## PdSn3 contact on BP (110)
ML-r²SCAN results
interfacial energy: 1.5 J m⁻²

## LaGa0.75Sc0.25O3/La0.5Bi0.5GaO3 on SrTiO3(001)
an ML model of a dielectric-dependent hybrid + spin-orbit coupling results
remark: this method failed a lab check
barrier height for electrons going from the first layer to the second layer: -1.6 eV

## HgSiSe in Pmn2_1, (010)-oriented surface
an ML model of the study of adsorption in HSE06 (starting from r2SCAN's structures) results
HSE06 ΔE_ads(O): 2.0 eV

## Cu8Al3Ta3ScGe2 in P1
ML-r²SCAN results
remark: without LO-TO splitting
highest optical phonon frequency at Γ: 346 cm⁻¹

## InTi3LaTe9 in I4mm
ML-r2SCAN+rVV10 results
E_form: -0.9 eV atom⁻¹

## GaPtSi2 in P-3m1
ML-r²SCAN results
bulk modulus K: 127 GPa

## amorphous Al64Sb36 oxynitride with 55% N
ML-r2SCAN+rVV10 results
remark: a learned potential made the glass
Young's modulus: 134 GPa

## Sb5Cd5Al2 in C2/m
ML-r²SCAN results
bulk modulus K: 47 GPa